Estimates from a network trained on simulations for possibly hypothetical materials (not simulated directly):

compound & functional & remark & barrier height for holes going from LaInO$_{3}$ to SrHfO$_{3}$ [eV] \\
\hline
LaInO$_{3}$/SrHfO$_{3}$ heterojunction on SmScO$_{3}$(001) & an ML model of a dielectric-dependent hybrid+SOC & this method failed a lab check & 0.76 \\